Rough figures, taken from calculations and perturbed at random.

The value we adopt for the approximate HSE06 association energy (isolated defects minus complex) for neutral pair from neutral constituents of an oxygen divacancy (VO–VO) in theta-alumina (C2/m, No. 12) is 0.2 eV.
Estimated ΔE (substituting for Si in Si atomic layer 2, relative to the main interface site) for the Cl interstitial at the interface between Ge and the Si(111) substrate (1.95×10¹⁴ atoms/cm²) (remark: another sort of site lies lower) (approximate r2SCAN): -0.44 eV.
Checked the approximate HSE06 (VASP, on a learned potential's structure, coarse mesh) mean segregation energy ΔE_seg per point defect for a Σ7(123) grain boundary in Mo, second form, with C in hole 1 and C for its tight atom and got about -1.48 eV.
In the case of substitutional Ga on Si site 5 (6 Ti and 3 Si neighbors) in the film of the amorphous Ti0.50Si0.50/Si contact (sample 2), the segregation energy E_seg from the bulk from approximate HSE06 + SOC is -0.82 eV.
In the approximate HSE06 description of a substitutional Mn impurity (Al or Ga site) at the Al0.25Ga0.75As/GaAs(001) interface (1.56×10¹⁴ atoms/cm²), the interfacial segregation energy relative to bulk Al0.25Ga0.75As is 0.0 eV.
Method: approximate r2SCAN (Ansatz, on VASP's structure); property: shift in the Schottky barrier for electrons; structure: substitutional Ga on Si site 5 (6 Ti and 2 Si neighbors) in the film of the amorphous Ti0.50Si0.50/Si contact (sample 6); value: 0.0 eV.
The mean segregation energy ΔE_seg per point defect for a Σ9(221) grain boundary in Mo with S at interstitial site 2, according to approximate r2SCAN (Ansatz, on a learned potential's structure, mesh ang: 32), is -2.99 eV.
